Q: What does ML-hybrid DFT (HSE06) give for Cr10Li10S18Se12Ti5 (#2)?
A: The predicted electronic band gap is 1.13 eV.

Task: estimate the ML-r2SCAN+rVV10 result for TaO2 (101) (P4_2/mnm) on a BeO (11-20) (P6_3mc) substrate (remark: this method failed a lab check).
Answer: work of separation (WoS) 1.51 J/m2

Q: What does ML-hybrid DFT (HSE06) give for H6InLi3 (#33)?
A: The high-frequency relative permittivity is 3.77.

Q: What does ML-DFT (r2SCAN) give for amorphous Fe80B12Ti8 (remark: a learned potential made the glass; the modulus is about 15% above a fully relaxed glass's)?
A: The elastic modulus (E) is 150 GPa.

Q: What does ML-r2SCAN0 give for BF6P (#166) (remark: without LO-TO splitting)?
A: The top zone-centre optical mode is 1119 1/cm.

Task: estimate the ML-DFT (r2SCAN) result for amorphous Al43Si33Ba24 oxide (remark: a learned potential made the glass).
Answer: formation energy -3.13 eV per atom

Task: estimate the ML-r2SCAN+U+rVV10 result for Cl6CoRbSc (#5).
Answer: effective mass of electrons 30 m0

Task: estimate the ML-HSE06 + SOC result for the MgS1−xSex (x = 0.1875)/ZnSe heterojunction, (110) orientation, at the in-plane lattice constant of GaAs0.5P0.5 (remark: this method failed a lab check).
Answer: valence band offset of MgS0.8125Se0.1875 with respect to ZnSe -1.33 eV

Task: estimate the ML-DFT (r2SCAN) result for the (11-3) surface of Y2Ti6CuS10 (P2/m).
Answer: electron work function 3.84 eV

Task: estimate the ML-DFT (r2SCAN) result for CsCl-type LuRh.
Answer: formation energy per atom -1.02 eV per atom

Q: What does ML-HSE06 + SOC give for the MgS/AlAs1−xPx (x = 0.5) heterojunction, (110) orientation, at the in-plane lattice constant of AlP (remark: this method failed a lab check)?
A: The valence band offset of MgS with respect to AlAs0.5P0.5 is -2.02 eV.

Task: estimate the ML-r2SCAN+U result for CoNiO6Pb2 (#148).
Answer: formation energy per atom -1.14 eV per atom